Formula & Symmetry & System & Method & Surface energy [J m⁻²] \\
\hline
MgIn4Cu2Te2S9 & Cm & (100) surface & ML-r2SCAN+rVV10 & 0.45 \\
RuNbO4 & #109 & (110)-oriented surface & ML-r2SCAN+rVV10 & 1.62 \\
SrBeSbF & #129 & (100)-oriented surface & ML-r²SCAN & 0.62 \\
FrMoBr6 & #15 & (100)-oriented surface & ML-r2SCAN+U+rVV10 & 0.18 \\
Ti3ON & #148 & (10-11)-oriented surface & ML-r²SCAN & 2.20 \\
RbBrCl6 & #12 & (021)-oriented surface & ML-r2SCAN+rVV10 & 0.16 \\
BNbO4 & #119 & (001)-oriented surface & ML-r²SCAN & 0.71 \\
Sr3HfTi4N8 & #25 & (001)-oriented surface & ML-r²SCAN & 0.87 \\
Ba2Ca2ZnCu3 & P4mm & (001) surface & ML-r²SCAN & 0.28 \\
Ca2CdO13 & I-43m & (110) surface & ML-r²SCAN & 0.19 \\
TcP3 & Pnma & (001) surface & ML-r²SCAN & 1.48 \\
Ra4CuAsS3 & P63/mmc & (21-30) surface & ML-r2SCAN+rVV10 & 0.69 \\
Mn2V2In & #15 & (10-2)-oriented surface & ML-r2SCAN+rVV10 & 1.85 \\
Cd2CuO3 & #36 & (310)-oriented surface & ML-r²SCAN & 0.90 \\
Hf6O & #162 & (11-20)-oriented surface & ML-r²SCAN & 2.12 \\
BaScGa & #62 & (210)-oriented surface & ML-r²SCAN & 0.69 \\
Zr3Ti21N32 & P-1 & (11-2) surface & ML-r²SCAN & 1.34 \\
CuTcO3 & #9 & (100)-oriented surface & ML-r²SCAN & 1.09 \\
MgTa4BeN8 & #1 & (001)-oriented surface & ML-r²SCAN & 1.39 \\
CaY2Zn3 & #123 & (001)-oriented surface & ML-r²SCAN & 0.99 \\
CdSnMnAsSb & #1 & (-112)-oriented surface & ML-r2SCAN+rVV10 & 0.65 \\
Y2OsFe & Fm-3m & (331) surface & ML-r²SCAN & 1.26 \\
Sc2InO & P63/mmc & (10-12) surface & ML-r²SCAN & 1.24 \\
Fe2Rh3 & #164 & (11-20)-oriented surface & ML-r²SCAN & 2.23 \\